Properties predicted by machine learning for known or invented materials (not calculations).

ML-r2SCAN predicts that V_{B}⁰ in B4 Mo1 Ni2 (Pmma, orthorhombic) (B-rich regime) has a formation enthalpy of 0.39 eV.